Calculated results with some random noise added

{"compound": "monoclinic HfO2", "system": "F on O's site next to Lu on Hf's site", "method": "approximate HSE06", "energy lowering upon pairing, F_O(+1) + Lu_Hf(-1) → F_O–Lu_Hf(0) [eV]": 0.42}
{"compound": "In0.5Ga0.5As, with In and Ga in alternate (001) planes (the real alloy is mostly random)", "system": "complex of Te occupying one As site and a vacancy left by a missing Ga atom at nearest-neighbour separation", "method": "approximate HSE06", "remark": "v_Ga can rearrange into a lower defect", "equilibrium binding energy at the conduction band's bottom [eV]": 0.9}
{"compound": "α-GaN", "system": "In at a site normally held by Ga paired with Cd at a site normally held by Ga at nearest-neighbour distance", "method": "approximate HSE06", "binding energy (positive if they attract) (between neutral defects) [eV]": -0.03}
{"compound": "α-Al2O3", "space_group": "R-3c", "system": "complex of fluorine substituting for oxygen and magnesium at an aluminum site", "method": "approximate HSE06", "neutral complex dissociation energy [eV]": 7.47}
{"compound": "c-Si", "system": "Bi_Si-H_i pair", "method": "approximate HSE06", "neutral complex dissociation energy [eV]": 1.26}
{"compound": "C", "space_group": "Fd-3m", "system": "first-neighbour pair formed by one Al atom in place of a host C atom and As substituting for C", "method": "approximate HSE06", "binding energy (positive if they attract) (Al_C(0) + As_C(+1) → Al_C–As_C(+1)) [eV]": -0.21}
{"compound": "InGaZnO4", "space_group": "P2/m", "system": "Li on Zn's site next to Mg on Zn's site, an ordered alloy", "method": "approximate HSE06", "association energy for Li_Zn(-1) + Mg_Zn(0) → Li_Zn–Mg_Zn(-1) [eV]": -0.03}
{"compound": "alpha-quartz SiO2", "space_group": "P3221", "system": "first-neighbour pair formed by As on the Si sublattice and the Si monovacancy", "method": "approximate HSE06", "remark": "As_Si–v_Si(-3) may not be converged; the host may rearrange around v_Si(-2)", "charge-conserving binding energy for As_Si(-1) + v_Si(-2) → As_Si–v_Si(-3) [eV]": 2.03}
{"compound": "2H-MoS2", "system": "substitutional C on the S sublattice paired with a Cl_S substitution", "method": "approximate HSE06", "neutral binding energy [eV]": 1.02}
{"compound": "monoclinic Ga2O3", "system": "Hf on Ga's site next to Li on Ga's site", "method": "approximate HSE06", "Fermi-level-dependent binding energy at the host's own trapped hole's level [eV]": -0.21}
{"compound": "rhombohedral LaAlO3", "system": "substitutional calcium on the lanthanum sublattice next to magnesium substituting for aluminum", "method": "approximate HSE06", "E_B (neutral) [eV]": 0.9}
{"compound": "2H-AlN", "system": "Sc_Al-V_N pair", "method": "approximate HSE06", "binding energy (positive if they attract) (Sc_Al(0) + v_N(+2) → Sc_Al–v_N(+2)) [eV]": 0.87}
{"compound": "m-ZrO2", "system": "Ga-on-Zr substitution in the first coordination shell of one N atom in place of a host O atom", "method": "approximate HSE06", "neutral-state association energy [eV]": 2.45}
{"compound": "zinc-blende GaSb", "space_group": "F-43m", "system": "nearest-neighbor pair of a vacant Ga site and Be replacing a Ga atom", "method": "approximate HSE06", "binding energy (positive if they attract) (Be_Ga(-1) + v_Ga(-1) → Be_Ga–v_Ga(-2)) [eV]": 0.01}
{"compound": "rutile GeO2", "space_group": "P42/mnm", "system": "vacancy of O next to a vacancy of O", "method": "approximate HSE06", "defect-pair binding energy for v_O(0) + v_O(+2) → v_O–v_O(+2) [eV]": 1.98}
{"compound": "zinc-blende GaAs", "system": "arsenic vacancy beside an oxygen atom occupying an arsenic site", "method": "approximate HSE06", "remark": "the host may rearrange around O_As–v_As(0); O_As–v_As can rearrange into a lower defect; v_As can rearrange into a lower defect", "binding energy of the 0 complex [eV]": 1.24}
{"compound": "β-Si3N4", "system": "one O atom in an interstitial position adjacent to one C atom in place of a host N atom", "method": "approximate HSE06", "energy released by the reaction C_N(+1) + O_i(+1) → C_N–O_i(+2) [eV]": 1.86}
{"compound": "wurtzite ZnO", "space_group": "P63mc", "system": "Li at a Zn site next to substitutional Li on the Zn sublattice", "method": "approximate HSE06", "remark": "Li_Zn probably holds its hole too weakly here", "binding energy of the pair in charge state -2 [eV]": -0.62}
{"compound": "fluorite CaF2", "system": "nearest-neighbor pair of a H atom at an interstitial site and a H interstitial", "method": "approximate HSE06", "binding energy in the neutral charge state [eV]": 4.26}
{"compound": "Hf0.5Zr0.5O2 in hafnia's polar orthorhombic form, with Hf and Zr in alternate (001) planes", "system": "yttrium atom occupying a zirconium site beside titanium in place of one hafnium atom", "method": "approximate HSE06", "remark": "the host may rearrange around Ti_Hf–Y_Zr(+1); the host may rearrange around Ti_Hf(+2); the host may rearrange around Y_Zr(+1)", "pair binding energy for a Fermi level at the host's own trapped hole's level [eV]": -0.07}
{"compound": "cubic BN", "system": "1NN complex of substitutional Si on the B site with a vacancy on the B sublattice", "method": "approximate HSE06", "binding energy in the neutral charge state [eV]": 4.73}